Within ML-r2SCAN+rVV10, R-3 La4Ti3O12(0001) on Ia-3 Y2O3(110) (remark: this method failed a lab check) is found to have an ideal work of separation (W$_{sep}$) of 2.13 J/m².

The (10$\bar{1}$1) facet of Ba$_{2}$PH (R$\bar{3}$m) (from the bulk band edges) was studied in ML-r2SCAN, where its VBM depth below vacuum equals 2.67 eV.

a crystalline PtRe gate on amorphous zirconia was studied in ML-r2SCAN (remark: a learned potential made the glass; this method failed a lab check), where its eWF equals 4.67 eV.

Within ML-r2SCAN, amorphous Al54Si42Ti4 oxide (remark: a learned potential made the glass) is found to have an estimated energy gap including band tails of 3.37 eV.

Within ML-r2SCAN, amorphous Zr39Si15Te28S18 (remark: a learned potential made the glass) is found to have an ε$_{s}$ of 20.3.

TlAg$_{9}$Sn$_{2}$Te$_{6}$Se$_{6}$ (R$\bar{3}$m) was studied in ML-r2SCAN, where its rigidity modulus equals 12.6 GPa.

NiPt$_{2}$F$_{11}$ (Ibam) was studied in ML-r2SCAN+U, where its estimated energy gap equals 0.00 eV.

Within ML-r2SCAN, VIrMn2 (P4/mmm) is found to have a plasma energy of 4.27 eV.

Within an ML model of a dielectric-dependent hybrid with spin–orbit coupling, the β-Al$_{1.5}$In$_{0.25}$Ga$_{0.25}$O$_{3}$/β-AlIn$_{x}$Ga$_{1-x}$O$_{3}$ (x = 0.25) heterojunction, coherently strained to ($\bar{2}$01)-oriented β-Ga$_{2}$O$_{3}$ (remark: this method failed a lab check) is found to have a CBM of β-AlIn$_{0.25}$Ga$_{0.75}$O$_{3}$ relative to β-Al$_{1.5}$In$_{0.25}$Ga$_{0.25}$O$_{3}$ of -0.37 eV.

the In$_{0.1875}$Al$_{0.6875}$Ga$_{0.125}$As/In$_{0.125}$Al$_{0.6875}$Ga$_{0.1875}$As$_{0.375}$P$_{0.625}$ heterojunction, coherently strained to (001)-oriented GaAs was studied in ML-HSE06 with spin–orbit coupling (remark: this method failed a lab check), where its VBM of In$_{0.1875}$Al$_{0.6875}$Ga$_{0.125}$As relative to In$_{0.125}$Al$_{0.6875}$Ga$_{0.1875}$As$_{0.375}$P$_{0.625}$ equals 0.31 eV.

SrTiTaIr$_{2}$ (I$\bar{4}$m2) was studied in ML-r2SCAN, where its plasma energy equals 3.21 eV.

Within ML-r2SCAN, Sr$_{2}$Ti$_{5}$Nb$_{4}$Al$_{3}$Pd$_{3}$ (P4mm) is found to have an estimated energy gap of 0.00 eV.

Within ML-r2SCAN, Zn12In8NiPt4Rh3 (P1) is found to have an estimated energy gap of 0.00 eV.

Within ML-r2SCAN on a learned potential's paths, Si migration by the interstitial mechanism in AgRhSi3 (I4mm) (path: the easiest) is found to have a migration energy of 0.41 eV.

Within ML-HSE06, a Si antisite on the Sr site (SiSr) in SrSiSb$_{2}$ (Pna2$_{1}$) (remark: further charges may be stable) is found to have a trap level E$_{t}$ − E$_{v}$ (+1/0) of 0.06 eV.

Sr$_{2}$Pt$_{4}$AuIn$_{3}$ (P$\bar{4}$m2) was studied in ML-r2SCAN, where its plasma energy equals 4.38 eV.

Within ML-r2SCAN, a film of MoRh$_{3}$ on α-Ga$_{2}$O$_{3}$(0001) is found to have an interface energy per unit area of 2.15 J/m².

beta-LiAlO$_{2}$ was studied in ML-r2SCAN, where its formation energy equals -2.97 eV atom⁻¹.

Within ML-r2SCAN, Sn$_{11}$Pd$_{6}$Pt$_{2}$ (Im$\bar{3}$m) is found to have a rigidity modulus of 32.7 GPa.

a-Ga–Zn–Te (42 at.% Ga, 17 at.% Zn and 41 at.% Te) was studied in ML-r2SCAN (remark: a learned potential made the glass), where its ε$_{s}$ equals 16.8.

Within ML-HSE06 with spin–orbit coupling, AlSb/Al0.25Ga0.75As0.25Sb0.75 on InP(001) (remark: this method failed a lab check) is found to have a CBM of Al$_{0.25}$Ga$_{0.75}$As$_{0.25}$Sb$_{0.75}$ relative to AlSb of 0.03 eV.

The (100) facet of MgCdSe$_{2}$ (Pmc2$_{1}$) (from the bulk band edges) was studied in ML-HSE06, where its VBM depth below vacuum equals 6.62 eV.

Within ML-r2SCAN+U and HSE06, Sr$_{3}$Fe$_{2}$O$_{5}$Br$_{2}$ (I4/mmm) is found to have a static k value of 17.6.

Cs$_{3}$B$_{6}$H$_{12}$S$_{4}$Br (P6$_{3}$mc) was studied in ML-HSE06, where its high-frequency dielectric constant equals 2.87.